At the ML-HSE06 + spin-orbit coupling level, the aluminum antimonide/In<sub>0.6875</sub>Ga<sub>0.3125</sub>As<sub>0.1875</sub>P<sub>0.8125</sub> heterojunction, (001) orientation, at the in-plane lattice constant of GaAs (remark: this method failed a lab check) shows a hole barrier from the first layer into the second of 0.96 eV.

At the ML-HSE06 + spin-orbit coupling level, the In<sub>0.4375</sub>Ga<sub>0.5625</sub>As<sub>0.25</sub>P<sub>0.75</sub>/In<sub>0.1875</sub>Al<sub>0.25</sub>Ga<sub>0.5625</sub>P heterojunction, (001) orientation, at the in-plane lattice constant of GaAs (remark: this method failed a lab check) shows a hole barrier from the first layer into the second of 0.20 eV.

According to ML-HSE06 + spin-orbit coupling, In0.6875Al0.3125As0.5625Sb0.4375/In0.1875Al0.8125As0.375Sb0.625 on InAs(001) (remark: this method failed a lab check) has a hole barrier from the first layer into the second of 0.14 eV.

At the ML-HSE06 + spin-orbit coupling level, ZnS0.1875Te0.8125/In0.6875Al0.125Ga0.1875As0.3125P0.6875 on InAs(110) (remark: this method failed a lab check) shows a hole barrier from the first layer into the second of -0.01 eV.

At the ML-HSE06 + spin-orbit coupling level, In0.4375Al0.5625As0.625P0.375/Si on InP(001) (remark: this method failed a lab check) shows a hole barrier from the first layer into the second of -0.40 eV.

According to ML-HSE06 + spin-orbit coupling, Hg0.25Zn0.625Cd0.125S/In0.0625Al0.375Ga0.5625As on AlP0.625Sb0.375(110) (remark: this method failed a lab check) has a hole barrier from the first layer into the second of -1.00 eV.

At the ML-HSE06 + spin-orbit coupling level, the In<sub>0.4375</sub>Al<sub>0.5625</sub>As<sub>0.25</sub>P<sub>0.75</sub>/zinc selenide heterojunction, (110) orientation, at the in-plane lattice constant of GaAs (remark: this method failed a lab check) shows a hole barrier from the first layer into the second of 0.42 eV.

At the ML-HSE06 + spin-orbit coupling level, the Al<sub>0.8125</sub>Ga<sub>0.1875</sub>P/Al<sub>0.6875</sub>Ga<sub>0.3125</sub>As heterojunction, (001) orientation, at the in-plane lattice constant of GaP (remark: this method failed a lab check) shows a hole barrier from the first layer into the second of -0.80 eV.

According to ML-HSE06 + spin-orbit coupling, the In<sub>0.4375</sub>Ga<sub>0.5625</sub>As/In<sub>0.25</sub>Al<sub>0.625</sub>Ga<sub>0.125</sub>As heterojunction, (110) orientation, at the in-plane lattice constant of GaAs (remark: this method failed a lab check) has a hole barrier from the first layer into the second of 0.41 eV.

At the ML-HSE06 + spin-orbit coupling level, the In<sub>0.3125</sub>Al<sub>0.6875</sub>As<sub>0.1875</sub>P<sub>0.8125</sub>/In<sub>0.375</sub>Al<sub>0.625</sub>As<sub>0.6875</sub>P<sub>0.3125</sub> heterojunction, (001) orientation, at the in-plane lattice constant of InP (remark: this method failed a lab check) shows a hole barrier from the first layer into the second of -0.13 eV.

According to ML-HSE06 + spin-orbit coupling, the Al<sub>0.1875</sub>Ga<sub>0.8125</sub>P/Al<sub>0.9375</sub>Ga<sub>0.0625</sub>As<sub>0.0625</sub>P<sub>0.9375</sub> heterojunction, (001) orientation, at the in-plane lattice constant of GaP (remark: this method failed a lab check) has a hole barrier from the first layer into the second of 0.38 eV.

According to ML-HSE06 + spin-orbit coupling, the Si<sub>0.71875</sub>Ge<sub>0.28125</sub>/Si<sub>0.75</sub>Ge<sub>0.25</sub> heterojunction, (001) orientation, at the in-plane lattice constant of In<sub>0.25</sub>Ga<sub>0.75</sub>As (remark: this method failed a lab check) has a hole barrier from the first layer into the second of 0.02 eV.

At the ML-HSE06 + spin-orbit coupling level, the Al<sub>0.4375</sub>Ga<sub>0.5625</sub>Sb/Hg<sub>0.6875</sub>Mg<sub>0.3125</sub>Se heterojunction, (001) orientation, at the in-plane lattice constant of InP (remark: this method failed a lab check) shows a hole barrier from the first layer into the second of 1.09 eV.

At the ML-HSE06 + spin-orbit coupling level, the InP<sub>0.375</sub>Sb<sub>0.625</sub>/In<sub>0.5</sub>Al<sub>0.5</sub>As heterojunction, (001) orientation, at the in-plane lattice constant of GaAs (remark: this method failed a lab check) shows a hole barrier from the first layer into the second of 1.11 eV.

At the ML-HSE06 + spin-orbit coupling level, the aluminum phosphide/Al<sub>0.375</sub>Ga<sub>0.625</sub>As<sub>0.5</sub>P<sub>0.5</sub> heterojunction, (001) orientation, at the in-plane lattice constant of GaAs (remark: this method failed a lab check) shows a hole barrier from the first layer into the second of -0.55 eV.

According to ML-HSE06 + spin-orbit coupling, the Al<sub>0.8125</sub>Ga<sub>0.1875</sub>As<sub>0.9375</sub>P<sub>0.0625</sub>/Al<sub>0.9375</sub>Ga<sub>0.0625</sub>As heterojunction, (001) orientation, at the in-plane lattice constant of GaAs (remark: this method failed a lab check) has a hole barrier from the first layer into the second of 0.05 eV.

According to ML-HSE06 + spin-orbit coupling, the In<sub>0.6875</sub>Al<sub>0.1875</sub>Ga<sub>0.125</sub>As/In<sub>0.125</sub>Al<sub>0.6875</sub>Ga<sub>0.1875</sub>As<sub>0.625</sub>Sb<sub>0.375</sub> heterojunction, (001) orientation, at the in-plane lattice constant of InP (remark: this method failed a lab check) has a hole barrier from the first layer into the second of -0.11 eV.

According to ML-HSE06 + spin-orbit coupling, GaAs0.625Sb0.375/AlAs0.125P0.875 on GaAs(001) (remark: this method failed a lab check) has a hole barrier from the first layer into the second of 1.42 eV.

At the ML-HSE06 + spin-orbit coupling level, the In<sub>0.375</sub>Al<sub>0.375</sub>Ga<sub>0.25</sub>As<sub>0.8125</sub>P<sub>0.1875</sub>/Zn<sub>0.4375</sub>Cd<sub>0.5625</sub>S heterojunction, (001) orientation, at the in-plane lattice constant of GaAs (remark: this method failed a lab check) shows a hole barrier from the first layer into the second of 1.35 eV.

At the ML-HSE06 + spin-orbit coupling level, the Hg<sub>0.3125</sub>Mg<sub>0.6875</sub>Te/CdSe<sub>0.1875</sub>Te<sub>0.8125</sub> heterojunction, (110) orientation, at the in-plane lattice constant of CdTe (remark: this method failed a lab check) shows a hole barrier from the first layer into the second of -0.19 eV.

According to ML-HSE06 + spin-orbit coupling, the In<sub>0.625</sub>Ga<sub>0.375</sub>As<sub>0.625</sub>Sb<sub>0.375</sub>/AlAs<sub>0.5</sub>Sb<sub>0.5</sub> heterojunction, (001) orientation, at the in-plane lattice constant of Si<sub>0.75</sub>Ge<sub>0.25</sub> (remark: this method failed a lab check) has a hole barrier from the first layer into the second of 0.57 eV.

According to ML-HSE06 + spin-orbit coupling, the Ge<sub>0.9375</sub>Sn<sub>0.0625</sub>/Si<sub>0.90625</sub>Sn<sub>0.09375</sub> heterojunction, (001) orientation, at the in-plane lattice constant of Ge (remark: this method failed a lab check) has a hole barrier from the first layer into the second of 0.56 eV.

According to ML-HSE06 + spin-orbit coupling, the In<sub>0.125</sub>Al<sub>0.875</sub>As/aluminum phosphide heterojunction, (001) orientation, at the in-plane lattice constant of Al<sub>0.1875</sub>Ga<sub>0.8125</sub>P (remark: this method failed a lab check) has a hole barrier from the first layer into the second of 0.88 eV.

At the ML-HSE06 + spin-orbit coupling level, the Si<sub>0.84375</sub>Ge<sub>0.15625</sub>/In<sub>0.1875</sub>Al<sub>0.0625</sub>Ga<sub>0.75</sub>As<sub>0.875</sub>Sb<sub>0.125</sub> heterojunction, (001) orientation, at the in-plane lattice constant of Si<sub>0.75</sub>Ge<sub>0.25</sub> (remark: this method failed a lab check) shows a hole barrier from the first layer into the second of -0.56 eV.